Estimates, from a fitted model

ML-estimated band gap [eV]
Li$_{0.7}$Na$_{0.3}$Br 7.13
Ag$_{0.94}$Au$_{0.06}$ScSe$_{2}$O$_{8}$ 3.58
CdCu$_{1.91}$Ag$_{0.09}$SnS$_{4}$ 1.38
CuGa$_{0.6}$In$_{0.4}$S$_{2}$ [No. 122] 1.95
Mg$_{0.25}$Sr$_{0.75}$CO$_{3}$ 6.67
K$_{6}$Li$_{12}$Sb$_{4}$Se$_{15}$ 2.06
CsLi0.08Mo1.92O6 2.93
BaGa$_{2}$Te$_{4}$ [No. 74] 1.33